{"compound": "As1 Ga3 O6", "space_group": "R3m", "method": "ML-r²SCAN+rVV10", "predicted energy band gap [eV]": 3.76}
{"compound": "Cs3 O4 Sb1", "space_group": "Pnma", "method": "ML-r²SCAN+rVV10", "predicted energy band gap [eV]": 3.53}
{"compound": "In2 Pd5 Zn5", "space_group": "C2/m", "method": "ML-r2SCAN meta-GGA", "predicted energy band gap [eV]": 0.00}
{"compound": "Ag1 Cs1 Rb1 Ta1 Te6", "space_group": "P1", "method": "ML-r2SCAN meta-GGA", "predicted energy band gap [eV]": 0.95}